The following values are all machine-learning estimates of the named functional's results, rather than calculations or measurements. Some random noise has been added.

In this work, the binding energy of the complex for neutral pair from neutral constituents (> 0 is attractive) for the (Co$_{\mathrm{Ge}}$–Au$_{\mathrm{i}}$) defect complex in diamond-cubic Ge at the ML-estimated HSE06 hybrid DFT level is 1.10 eV.
Here the pair binding energy (neutral pair from neutral constituents, isolated defects minus complex) for a pair made of substitutional Ag and substitutional B in diamond-cubic Ge is given by ML-estimated HSE06 hybrid DFT as 0.2 eV.
Question: For the defect in diamond cubic Si (Fd-3m) made by adding an extra Ni atom between lattice sites to a vacant site bordered by one Zn in substitutional positions, what is the trapping energy (energy released when the neutral cluster binds one more neutral interstitial) in ML-estimated HSE06 hybrid DFT? Answer: 2.9 eV.
Note on the W_Si–Mnᵢ center in silicon-I: binding energy (positive if they attract) (between neutral defects) with ML-estimated HSE06 hybrid DFT is 2.5 eV.
For reference, the ML-estimated HSE06 hybrid DFT binding energy Eb (neutral defects, energy released on pairing) for Sn_Si-Sc_Ge in zinc-blende SiGe (alloy in an ordered configuration) is about 0.4 eV.
